# Predictions of a model fitted to DFT for known or invented materials (not first-principles results)

## BaTcO3 in Pm-3m, interstitial O diffusion, ion charge: -2, path: the easiest
ML-HSE06 on a learned potential's paths results
Em: 0.79 eV

## Te28PtRh21Se2 in P4332, Te migration by the vacancy mechanism, path: the easiest
ML-r²SCAN on a learned potential's paths results
Em: 1.76 eV

## K4MgP2 in R-3m, Mg vacancy (v_Mg) diffusion, ion charge: 2, path: the easiest
ML-HSE06 on a learned potential's paths results
Em: 1.01 eV

## CuAlSe2 in I-42d, interstitial Cu diffusion, ion charge: 1, path: the easiest
ML-HSE06 on a learned potential's paths results
Em: 0.09 eV